Estimates, from a fitted model

Each compound, then its ML-estimated melting point [kelvins]
Rh₂Mo₁₅O₁₉ is 1762
CrPtAl is 1747
Ge₃Au is 693
Ba₂Sn₃O₈ is 1943
LiGaF₄ is 947
Cs₃I₆Sc is 917
RbTa2F11 is 506
iodine monofluoride is 352
Cs₂Lu₃Cd₂Br₆I₉ is 891
S₀.₈Te₀.₂ is 495
FePtGe is 1179
TiRe₃Cl₁₆ is 503
LaAgI₄ is 842
Ge₄Pd is 754
Cs₂Sn(GaS₃)₂ is 1083
Mg2Nb (P6/mmm) is 1330
tellurium tetrabromide (Pa3̄) is 458
Cl6ErTb is 986
RbDy₂Br₇ is 937
vanadium pentachloride is 319
PdBr₃ is 511
fluorine is 78.0
Mo3Au is 1890